Estimated by a model fitted to DFT

ML-estimated HSE06 gives Al substituting for Zn next to substitutional Ge on the Ga sublattice in InGaZnO4 (P2/m) (an ordered alloy) a binding energy (positive if they attract) (Al_Zn(+1) + Ge_Ga(+1) → Al_Zn–Ge_Ga(+2)) of -0.36 eV. surrogate HSE06 predicts that Ca on Si's site next to Y on Si's site in alpha-quartz SiO2 has a binding energy (positive if they attract) (Ca_Si(-2) + Y_Si(-1) → Ca_Si–Y_Si(-3)) of -1.47 eV.